These calculated values have been blurred a little, so none is exact.

Approximate r2SCAN+rVV10 with HSE06 band edges | aluminum phosphide (110) (F4̄3m)/scandium nitride (100) (Fm3̄m) | VBM of the film relative to the substrate | about -0.15 eV
Note that the approximate r2SCAN+rVV10 with HSE06 band edges CBM of the film relative to the substrate for calcium fluoride (111) (Fm3̄m)/tungsten diselenide (0001) (P6₃/mmc) is about 3.54 eV.
Within approximate HSE06, the E(Si site, 1st atomic layer of Si₀.₇₅Ge₀.₂₅) − E(main interface site) for Ga in place of Ge or Si at the interface of Si0.75Ge0.25 on Si(001) (1.69×10¹⁴ per cm²) (remark: the alloy is an ordered stand-in) comes to 0.04 eV.
In approximate r²SCAN, the upper-bound migration barrier for 3D percolation associated with As migration by the interstitial mechanism in Y3Al5O12 (Ia-3d, garnet, charge +3) is about 1.5 eV.
For the N-vacancy pair (N_{O}–v_{O}) in bixbyite Y₂O₃, we find the approximate HSE06 transition level ε(+1/0) measured down from the CBM to be about 1.48 eV.
The approximate r2SCAN+rVV10 with HSE06 band edges value of the p-type SBH for the cobalt distannide (110) (I4/mcm)/molybdenum trioxide (100) (Pnma) interface (remark: this method failed a lab check: a barrier's change between two metals on one substrate) is 3.2 eV.
If you need the lowest site segregation energy ΔE_seg for Ge dissolved in Pt at 650 K, approximate r²SCAN gives about -1.27 eV.
For a system consisting of Ibam SiS2(100) on P-3m1 SrMg2N2(0001), the approximate r2SCAN+rVV10 with HSE06 band edges VBM of the film relative to the substrate is about -3.27 eV.
The entry for I-42d MgSiAs2(001) on I-42m Cu2ZnSiTe4(001) records the approximate r2SCAN+rVV10 with HSE06 band edges VBM of the film relative to the substrate as 0.23 eV.
Next is Mg in place of Ge at the interface of GaAs on Ge(110) (1.46×10¹⁴ per cm²), where approximate r²SCAN puts the impurity energy with respect to the principal interfacial site for Ge-site substitution in the fourth atomic plane of germanium at about 0.3 eV.
As for La on Al's site next to a vacancy of O in α-Al2O3 (R-3c), the pair binding energy for EF = Ev + Eg/2 (isolated defects minus complex) with approximate HSE06 comes out at 2.17 eV.
